# Values estimated by a neural network for known or invented materials (not calculations)

Calculations on NdMn2O4 (Fd-3m, cubic) with ML-r2SCAN+rVV10 yield a stiffness coefficient c12 of 132 GPa. Calculations on Gd6Cu9Ag3W (P4/mbm, tetragonal) with ML-DFT (r2SCAN) yield a stiffness coefficient c12 of 70 GPa. Calculations on WRh2Zn (Fm-3m, cubic) with ML-DFT (r2SCAN) yield a stiffness coefficient c12 of 228 GPa. With ML-DFT (r2SCAN), we obtain for CaY2Ir2O (P4/mmm, tetragonal) a stiffness coefficient c12 of 86 GPa. Calculations on Nb3Al3V16InW (Immm, orthorhombic) with ML-DFT (r2SCAN) yield a stiffness coefficient c12 of 124 GPa. Calculations on AgSb5Te8 (P-42m, tetragonal) with ML-r2SCAN+rVV10 yield a stiffness coefficient c12 of 23 GPa. Calculations on VNi8Ir7Pt8 (P4mm, tetragonal) with ML-DFT (r2SCAN) yield a stiffness coefficient c12 of 161 GPa. With ML-DFT (r2SCAN), we obtain for Na5Er4Si4O16F (I-4, tetragonal) a stiffness coefficient c12 of 82 GPa. Calculations on BaLa2MnO5 (I4/mcm, tetragonal) with ML-DFT (r2SCAN) yield a stiffness coefficient c12 of 76 GPa. With ML-DFT (r2SCAN), we obtain for Ga2Rh8P (P4/mmm, tetragonal) a stiffness coefficient c12 of 191 GPa. With ML-DFT (r2SCAN), we obtain for CoCuAs2 (Pmn21, orthorhombic) a stiffness coefficient c12 of 94 GPa. Calculations on BiFe2SbO8 (Imm2, orthorhombic) with ML-r2SCAN+U and HSE06 yield a stiffness coefficient c12 of 30 GPa. With ML-DFT (r2SCAN), we obtain for Cu7Co (Cm, monoclinic) a stiffness coefficient c12 of 118 GPa. Calculations on Mn3Nb6Ge4C3 (Pmma, orthorhombic) with ML-DFT (r2SCAN) yield a stiffness coefficient c12 of 92 GPa. Calculations on Ta2Ru2PtB5 (Imm2) with ML-DFT (r2SCAN) yield a stiffness coefficient c12 of 186 GPa. With ML-DFT (r2SCAN), we obtain for Rh4ZnAl3 (R-3m) a stiffness coefficient c12 of 136 GPa.